A fitted model's guesses for materials that may not exist

Calculations on a (1 0 0)-oriented surface of PdHfC2 (Amm2, #38) with ML-RPBE yield an OH adsorption energy using the revised PBE functional of Hammer, Hansen and Nørskov of -0.73 eV.

With ML-RPBE, we obtain for the (10-11) surface of Mg4Ru2GeSi (P-6m2) a CO adsorption energy using the revised PBE functional of Hammer, Hansen and Nørskov of -1.64 eV.

With ML-DFT (r2SCAN), we obtain for a (2 1 0)-oriented surface of PdZrGe (Pnma, #62) a r²SCAN adsorption energy of OH of -1.43 eV.

With ML-RPBE, we obtain for the (001) surface of Ti2RuO6 (Pmma) an OH adsorption energy using the revised PBE functional of Hammer, Hansen and Nørskov of 1.72 eV.

Calculations on a (1 1 0)-oriented surface of PtRh3Mg3 (Cmmm, #65) with ML-RPBE yield a RPBE ΔE_ads(*N) of -0.27 eV.

With an ML model of the study of adsorption in HSE06+D4 (starting from r2SCAN's structures), we obtain for the (010) surface of MnPd8Ge2 (Cm) a H* adsorption energy ΔE_ads (hybrid DFT, HSE06+D4) of -0.60 eV.

With ML-DFT (r2SCAN), we obtain for a (0 0 1)-oriented surface of Au4Cu3Mn2 (C2/m, #12) a r²SCAN adsorption energy of CO of -0.71 eV.

With ML-RPBE, we obtain for a (1 0 0)-oriented surface of W2SnZrN6 (C2/c, #15) a RPBE ΔE_ads(*O) of 1.52 eV.

With ML-RPBE, we obtain for a (1 1 0)-oriented surface of Ga4Ti2Ca (I4/mmm, #139) a CO adsorption energy using the revised PBE functional of Hammer, Hansen and Nørskov of -1.41 eV.

With ML-BEEF-vdW, on RPBE's structures, we obtain for a (1 0 0)-oriented surface of CoV6As (Pm-3, #200) a BEEF-vdW adsorption energy of CO of -2.52 eV.

Calculations on the (010) surface of CaZn2Se3 (Cc) with ML-DFT (r2SCAN) yield a r²SCAN adsorption energy of CO of -0.47 eV.

With an ML model of the study of adsorption in HSE06 (starting from r2SCAN's structures), we obtain for the (301) surface of HfTi4N (C2/c) a ΔE_ads(COOH) at the HSE06 level of -3.38 eV.

With an ML model of the study of adsorption in HSE06+D4 (starting from r2SCAN's structures), we obtain for a (0 2 1)-oriented surface of Pd2NiLi (Cmmm, #65) a HCOO adsorption energy (HSE06+D4) of -2.31 eV.

Calculations on a (0 0 1)-oriented surface of Be2Ir3 (I4/mmm, #139) with an ML model of the study of adsorption in HSE06+D4 (starting from r2SCAN+rVV10's structures) yield an O* adsorption energy ΔE_ads (hybrid DFT, HSE06+D4) of 0.15 eV.

Calculations on a (01-12)-oriented surface of W3V8Ti8C11 (R3, #146) with ML-RPBE yield a RPBE ΔE_ads(*H) of -0.96 eV.

With ML-DFT (r2SCAN), we obtain for a (2 1 1)-oriented surface of Ga4Cu5Fe (P4/mmm, #123) an energy of hydrogen adsorption with the regularized-restored SCAN (r²SCAN) functional of -0.33 eV.

With ML-RPBE, we obtain for a (0 1 0)-oriented surface of AlLa3O6 (Cmc2_1, #36) a RPBE ΔE_ads(*H) of 0.70 eV.

With ML-RPBE, we obtain for the (11-20) surface of ZnThN2 (P3m1) a CH3 adsorption energy using the revised PBE functional of Hammer, Hansen and Nørskov of 0.84 eV.

With ML-RPBE, we obtain for the (110) surface of LuRh2GeIn (I4mm) a RPBE ΔE_ads(*O) of -0.78 eV.

Calculations on a (1 1 1)-oriented surface of PtScS (P2_13, #198) with ML-DFT (r2SCAN) yield an energy of oxygen adsorption with the regularized-restored SCAN (r²SCAN) functional of -0.68 eV.

With ML-DFT (r2SCAN), we obtain for the (001) surface of IrCo3N2 (P1) an energy of sulfur adsorption with the regularized-restored SCAN (r²SCAN) functional of -1.23 eV.

Calculations on the (001) surface of Gd2USe5 (Pnma) with ML-RPBE yield an OH adsorption energy using the revised PBE functional of Hammer, Hansen and Nørskov of -0.41 eV.

With ML-DFT (r2SCAN), we obtain for a (1 1 0)-oriented surface of Hg3NiRb (Cmcm, #63) an energy of oxygen adsorption with the regularized-restored SCAN (r²SCAN) functional of 0.71 eV.

With ML-RPBE, we obtain for a (1 3 -1)-oriented surface of In4AgCu (C2/m, #12) a RPBE ΔE_ads(*H) of 0.38 eV.

With ML-RPBE, we obtain for a (0 1 0)-oriented surface of LaRbK2As2 (Ibam, #72) a RPBE ΔE_ads(*H) of 0.61 eV.

With ML-DFT (r2SCAN), we obtain for a (10-10)-oriented surface of PbPtAc (P-6m2, #187) a r²SCAN adsorption energy of H2O of -0.76 eV.

With ML-RPBE, we obtain for the (11-26) surface of Ca4AgZn3 (R-3m) a RPBE ΔE_ads(*C) of 2.91 eV.

Calculations on the (100) surface of La3Fe4Si4 (I-43m) with ML-RPBE yield a RPBE ΔE_ads(*H) of -0.70 eV.

With ML-RPBE, we obtain for the (210) surface of CoSi (Pnma) a COOH adsorption energy using the revised PBE functional of Hammer, Hansen and Nørskov of -0.88 eV.

Calculations on a (2 0 -1)-oriented surface of Fr4Sc4Te10OsO30 (C2/m, #12) with ML-DFT (r2SCAN) yield a r²SCAN adsorption energy of OH of 0.27 eV.

Calculations on a (1 0 0)-oriented surface of tantalum nitride (Fm-3m, #225) with ML-RPBE yield a RPBE ΔE_ads(*N) of -0.12 eV.

Calculations on a (1 3 0)-oriented surface of AlZr3Te (Cmcm, #63) with ML-DFT (r2SCAN) yield an energy of fluorine adsorption with the regularized-restored SCAN (r²SCAN) functional of -2.79 eV.